ML estimates for possibly hypothetical materials.

When Ta₃Hf₁₂Ge [#47] is calculated with ML-r²SCAN, the estimated band gap Eg is 0.0 eV.

We ran ML-r²SCAN on ZnPt₄Sc₄ [#139] and found that its estimated band gap Eg is 0.0 eV.

We ran ML-r²SCAN on Rh₂OsTe₄ [#44] and found that its estimated band gap Eg is 0.0 eV.

We ran ML-r²SCAN on Zr₂NiTe₂ [#166] and found that its estimated band gap Eg is 0.0 eV.

We ran ML-r²SCAN on ScZn₂AsO₆ [#14] and found that its estimated band gap Eg is 3.4 eV.

When Sn₃Ce₃Fr₃As₂Se₉ [#38] is calculated with ML-r2SCAN+rVV10, the estimated band gap Eg is 0.4 eV.

When PtNiBa₂O₆ [#8] is calculated with ML-r2SCAN+U, the estimated band gap Eg is 0.6 eV.

We ran ML-r²SCAN on U2Pt2Cd [P4/mbm] and found that its estimated band gap Eg is 0.0 eV.

When Tl₂Ag [#12] is calculated with ML-optB86b-vdW, the estimated band gap Eg is 0.0 eV.

We ran ML-r2SCANh on Zn₄MgSi₅As₁₀ [#33] and found that its estimated band gap Eg is 2.0 eV.

We ran ML-vdW-DF3-opt2 on Tl₂Sb₂SeS₃ [#2] and found that its estimated band gap Eg is 0.8 eV.

We ran ML-r²SCAN on CoBaBH [#129] and found that its estimated band gap Eg is 0.0 eV.

When Pd₅Ir₃Cu₃Zn₅Y₄ [#1] is calculated with ML-r²SCAN, the estimated band gap Eg is 0.0 eV.

When ZnH₂O [#36] is calculated with ML-r2SCAN+rVV10, the estimated band gap Eg is 3.1 eV.

When Ga₃Ni₄Sr₂Ge [#115] is calculated with ML-r²SCAN, the estimated band gap Eg is 0.0 eV.

When IrScCl₆ [#5] is calculated with ML-r2SCAN+rVV10, the estimated band gap Eg is 2.3 eV.

When La₃SbTe₂ [#71] is calculated with ML-r2SCAN+rVV10, the estimated band gap Eg is 0.0 eV.

When AlSi₆Mo₂N₁₃ [#10] is calculated with ML-r²SCAN, the estimated band gap Eg is 1.0 eV.

When Sr₄Mn₃Al₁₈Si₂Rh₂ [#99] is calculated with ML-r²SCAN, the estimated band gap Eg is 0.0 eV.

When FeSiNi8Pd [R3m] is calculated with ML-r²SCAN, the estimated band gap Eg is 0.0 eV.

When C₁₆H₁₄N₂OS [#4] is calculated with ML-r2SCAN+rVV10, the estimated band gap Eg is 2.9 eV.

When As₂TeS₂ [#15] is calculated with ML-r2SCAN+rVV10, the estimated band gap Eg is 1.1 eV.

We ran ML-r²SCAN on Ca₄SiNiTe₂ [#10] and found that its estimated band gap Eg is 0.0 eV.

We ran ML-r²SCAN on LuFeNiC [Pm] and found that its estimated band gap Eg is 0.0 eV.